Learned estimates of DFT results for materials that may not exist (not simulated directly)

Crystal  Space group  Functional  Shear modulus of elasticity [GPa]
Ti4Ni2Sb3  Amm2  ML-r2SCAN meta-GGA  56
Pt$_{2}$Si$_{2}$Sm  P4/nmm, tetragonal  ML-r2SCAN meta-GGA  51
S$_{6}$Sr$_{2}$Tl$_{2}$U  C2/m, monoclinic  ML-r2SCAN meta-GGA  14
La2GdHfMg  R-3m  ML-r2SCAN meta-GGA  22
B$_{4}$Ni$_{3}$Si$_{3}$Ti$_{3}$V  P$\bar{3}$m1, trigonal  ML-r2SCAN meta-GGA  132
ordered ZrSi$_{1.5}$Ge$_{0.5}$AsN$_{3}$  Aea2, orthorhombic  ML-r2SCAN meta-GGA  82
MgBe(SeO4)2  P21/m  ML-r2SCAN meta-GGA  35
Bi$_{2}$CaGa$_{2}$O$_{7}$  R32, rhombohedral  ML-r2SCAN meta-GGA  20